Machine-learning estimates, not calculations

According to ML-predicted r2SCAN+rVV10, Pt2Ge3(100) (Pnma) on a magnesium germanide (110) (Fm-3m) substrate (remark: this method failed a lab check: work of separation) has a work of separation of 1.9 J/m².
According to ML-predicted r2SCAN+rVV10, magnesium diboride (10-10) (P6/mmm) on a TmTl(111) (Pm-3m) substrate has a work of separation of 2.9 J/m².
At the ML-predicted r2SCAN+rVV10 level, niobium(110) (Im-3m) on a diplatinum silicide (100) (I4/mmm) substrate shows a work of separation of 4.2 J/m².
At the ML-predicted r2SCAN+rVV10 level, Fm-3m LaMg3(110) on Fd-3m Si(100) (remark: this method failed a lab check: work of separation) shows a work of separation of 2.3 J/m².
According to ML-predicted r2SCAN+rVV10, BiGaO3(001) (Pcca) on a gallium phosphide (110) (F-43m) substrate has a work of separation of 1.1 J/m².
According to ML-predicted r2SCAN+rVV10, R-3m LiPb(11-20) on Pnnm FeSe2(101) (remark: this method failed a lab check: work of separation) has a work of separation of 0.8 J/m².
According to ML-predicted r2SCAN+rVV10, cobalt(100) (Fm-3m) on an AgYTe2(001) (P-421m) substrate (remark: this method failed a lab check: work of separation) has a work of separation of 1.5 J/m².
According to ML-predicted r2SCAN+rVV10, ruthenium(10-10) (P63/mmc) on a ditantalum nitride (10-10) (P-31m) substrate has a work of separation of 4.9 J/m².
According to ML-predicted r2SCAN+rVV10, osmium diantimonide (010) (Pnnm) on a cadmium chloride (0001) (R-3m) substrate has a work of separation of 0.2 J/m².
According to ML-predicted r2SCAN+rVV10, P4/nmm InBi(001) on C2/m Nb2Se(001) has a work of separation of 0.6 J/m².
At the ML-predicted r2SCAN+rVV10 level, nickel arsenide (10-10) (P63/mmc) on a sodium nitrate (0001) (R-3c) substrate (remark: this method failed a lab check: work of separation) shows a work of separation of 0.2 J/m².
At the ML-predicted r2SCAN+rVV10 level, TiIr3(111) (Pm-3m) on a Ta2AlC(0001) (P63/mmc) substrate shows a work of separation of 6.1 J/m².